# Output of a DFT surrogate for known or invented materials

With ML-r2SCAN, we obtain for the (010) surface plane of Ba2HfSnO6 (space group Pbam) a surface energy per unit area of 1.28 J/m².
Calculations on the (012) surface plane of Cu5Pd4Si6 (space group Immm) with ML-r²SCAN+rVV10 yield a surface energy per unit area of 1.35 J/m².